Estimated by a model fitted to DFT

{"compound": "Pm-3n V3Ge(110) on I41/amd YSi2(001)", "method": "ML-predicted r2SCAN+rVV10", "interfacial work of separation [J/m^2]": 4.6}
{"compound": "Pb(001) on S-ended Ti2SC(0001) (211 MAX structure)", "method": "ML-predicted r2SCAN+rVV10", "remark": "this method has passed no lab check, and failed one on pairs that react", "interfacial work of separation [J/m^2]": 0.95}
{"compound": "C49 ZrSi2 (010)/cubic LaNi2 (111) interface", "method": "ML-predicted r2SCAN+rVV10", "interfacial work of separation [J/m^2]": 3.23}
{"compound": "cubic PbS (100)/monoclinic Ga4GeO8 (20-1) interface", "method": "ML-predicted r2SCAN+rVV10", "interfacial work of separation [J/m^2]": 0.4}
{"compound": "Fm-3m ErSb(100) on P4/nmm BiOBr(001)", "method": "ML-predicted r2SCAN+rVV10", "remark": "this method failed a lab check: work of separation", "interfacial work of separation [J/m^2]": 0.37}
{"compound": "orthorhombic CaTi2O4 (001)/tetragonal KAlF4 (001) interface", "method": "ML-predicted r2SCAN+rVV10", "remark": "this method failed a lab check: work of separation", "interfacial work of separation [J/m^2]": 0.47}
{"compound": "I4/mmm TaNi2(001) on Fm-3m ErSb(100)", "method": "ML-predicted r2SCAN+rVV10", "interfacial work of separation [J/m^2]": 2.78}
{"compound": "monoclinic CuAl (001)/rhombohedral NaTmS2 (10-14) interface", "method": "ML-predicted r2SCAN+rVV10", "remark": "this method failed a lab check: work of separation", "interfacial work of separation [J/m^2]": 1.27}